Estimates from a network trained on simulations for real and hypothetical materials

CoAl(110)/Si-terminated La2SiO5(010) interface
functional: ML-r2SCAN+rVV10 with HSE06 band edges
electron barrier: 2.18 eV

Cu(111)/MgF2(110) interface
functional: ML-r2SCAN+rVV10 with HSE06 band edges
electron barrier: 3.00 eV

Pd(001)/polar orthorhombic hafnia-type HfO2(110) interface
functional: ML-r2SCAN+rVV10 with HSE06 band edges
electron barrier: 3.43 eV

Pd(001) on ThO2(111) (fluorite structure)
functional: ML-r2SCAN+rVV10 with HSE06 band edges
electron barrier: 3.06 eV

Cu3Au(111) on YVO4(100) (zircon structure)
functional: ML-r2SCAN+rVV10 with HSE06 band edges
electron barrier: 0.42 eV

Ir(001)/Sc2O3(110) interface
functional: ML-r2SCAN+rVV10 with HSE06 band edges
electron barrier: 2.71 eV

CuAu(101)/SrHfO3(001) interface
functional: ML-r2SCAN+rVV10 with HSE06 band edges
electron barrier: 2.47 eV

Sn(100)/MgGa2O4(001) interface
functional: ML-r2SCAN+rVV10 with HSE06 band edges
electron barrier: 1.48 eV

Zr(0001)/BeO(11−20) interface
functional: ML-r2SCAN+rVV10 with HSE06 band edges
electron barrier: 4.51 eV

CuZn(110)/corundum-type Al2O3(01−12) interface
functional: ML-r2SCAN+rVV10 with HSE06 band edges
electron barrier: 4.01 eV

Pt(111)/brookite-type TiO2(110) interface
functional: ML-r2SCAN+rVV10 with HSE06 band edges
electron barrier: 0.83 eV

Nb(110) on Sr-ended SrZrO3(101) (orthorhombic perovskite structure)
functional: ML-r2SCAN+rVV10 with HSE06 band edges
electron barrier: 0.84 eV